Estimated by a model fitted to DFT

surrogate HSE06 gives Ba on the Zr sublattice next to the Te-on-O substitution in baddeleyite (ZrO2) a binding energy (positive if they attract) (Fermi level at the host's own trapped hole's level) of 1.28 eV.
ML-HSE06 gives F at an interstitial site in the first coordination shell of substitutional Lu on the In site in crystalline InGaZnO4, with Ga and Zn ordered in rows an equilibrium binding energy at the valence band's top of 0.38 eV.